Surrogate-model predictions

strontium stannate (001)/calcium (111) interface by ML-estimated r2SCAN+rVV10 (remark: this method failed a lab check: a work of adhesion's change between two substrates) → separation work 3.34 J/m^2